# Neural-network predictions for materials that may not exist

## SrPtRhSi2 (No. 119)
ML-DFT (r2SCAN) results
imaginary part of the interband dielectric function at 1 eV: 26.9

## Nb2WAu (No. 129)
ML-DFT (r2SCAN) results
volume-normalized absorption cross section of a small nanosphere in water (400–700 nm): 11.0 μm²/μm³

## LaCuO2 (No. 11), for T = 300 K
ML-r²SCAN+U results
CV/V: 2.01 MJ/(m³ K)

## Mg3Au2Pd3 (No. 189)
ML-DFT (r2SCAN) results
imaginary part of the interband dielectric function at 0.5 eV: 70

## CeBi3O6 (No. 129)
ML-r²SCAN+rVV10 results
spin-orbit-corrected formation energy per atom: -1.85 eV/atom

## Ru3Ta5O16 (No. 35)
ML-DFT (r2SCAN) results
magnitude of the spin polarisation of the Fermi-level density of states: 99.9 %

## K2Mg25Te26 (No. 115)
ML-hybrid DFT (HSE06) results
estimated lowest direct bandgap: 2.75 eV

## Sr3Ca3Mn2N6 (No. 176)
ML-DFT (r2SCAN) results
stiffness coefficient c13: 43 GPa

## TaNbCr2 (F-43m)
ML-DFT (r2SCAN) results
ρ0λ product: 6.8 ×10⁻¹⁶ Ω m²

## TlMnSbF6 (P312)
ML-r²SCAN+U+rVV10 results
ab-plane hole mass: 4.4 mₑ

## Na5V2Ag5Te2O8 (No. 12)
ML-DFT (r2SCAN) results
Eb (electron polaron): 81 meV

## MgTa2Ir3Sb3 (No. 9)
ML-r²SCAN shifted to the HSE06 gap results
direct absorption coefficient at 589 nm: 3.0 per μm

## LaHf5SnIrRh5 (P-1)
ML-DFT (r2SCAN) results
ρ × λ (best axis): 20.0 ×10⁻¹⁶ Ω m²

## I-42d AgAlTe2(101) on P-3m1 SnS2(0001)
ML-r²SCAN+rVV10 results
shortest nearest-neighbor distance across the interface: 2.79 angstrom

## InAl7Ta16O48 (No. 69)
ML-r²SCAN shifted to the HSE06 gap results
birefringence Δn at 589 nm: 0.54

## CaPdZnGa (No. 160)
ML-DFT (r2SCAN) results
imaginary part of the interband dielectric function at 1.5 eV: 12.6

## Mn2CuSn8Au (No. 10)
ML-DFT (r2SCAN) results
optical reflectivity R at 650 nm: 71.5 %

## GaZr2AsSeS (No. 115)
ML-DFT (r2SCAN) results
optical reflectivity R at 550 nm: 41.8 %

## YAg2Ge2 (No. 12)
ML-DFT (r2SCAN) results
reflectance dip wavelength: 543 nm

## Mg4Ag3Sb (No. 166)
ML-DFT (r2SCAN) results
imaginary part of the interband dielectric function at 2 eV: 23.2

## Na5Ho4Ti4O16F (I-4), at 300 K
ML-DFT (r2SCAN) results
phononic thermal diffusivity: 0.70 mm²/s

## Ti13Al11Ga2Mo (Imm2)
ML-DFT (r2SCAN) results
spin polarization ratio at the Fermi level: -1 %

## Hf4Mg2Zr8CoPd5 (P1)
ML-DFT (r2SCAN) results
density ρ: 8.71 g cm⁻³

## SiGe(110) covered by WN
ML-r²SCAN with HSE06 band edges results
remark: this method failed a lab check
hole barrier height: 0.40 eV

## HfZrAl2Te3S4 (Ima2)
ML-r²SCAN+rVV10 shifted to the HSE06 gap results
double refraction at long wavelengths: 0.36

## K6LaYCl12 (No. 2)
ML-r²SCAN+rVV10 shifted to the HSE06 gap results
refractive index at 589 nm for light polarized along c: 1.61

## Sc2WFeOs4B2 (No. 123)
ML-DFT (r2SCAN) results
maximum local magnetic moment: 2.47 μB

## Pnma Ni2Si(101) on P-3m1 Er2O2Se(01-11)
ML-r²SCAN+rVV10 with HSE06 band edges results
remark: this method failed a lab check; 4f levels left out
hole barrier height: 1.62 eV

## Dy3Ti2NbAg6 (P-3c1)
ML-DFT (r2SCAN) results
transverse wave speed cT: 1.79 km/s

## LuV6Cu6 (No. 123)
ML-DFT (r2SCAN) results
imaginary part of the interband dielectric function at 1.5 eV: 26.9

## cubic Xe(111)/orthorhombic BaTiO3(100) heterostructure
ML-r²SCAN+rVV10 with HSE06 band edges results
CBO (Xe relative to BaTiO3): 2.61 eV

## Cu2HgSnTeAs3 (No. 8)
ML-r²SCAN+rVV10 results
imaginary part of the dielectric constant at a wavelength of 633 nm: 10.4